Estimates for ideal, clean interfaces

{"compound": "hexagonal BaAgP (10-10) on top of cubic InP (110)", "method": "ML-predicted r2SCAN+rVV10", "work of separation [J/m²]": 0.75}